Rough figures, taken from calculations and perturbed at random

| Crystal | System | Theory | Transition level below conduction band (-1/-2) [eV] |
|---|---|---|---|
| monoclinic gallium oxide | carbon on the oxygen site | approximate hybrid DFT (HSE06) | -0.12 |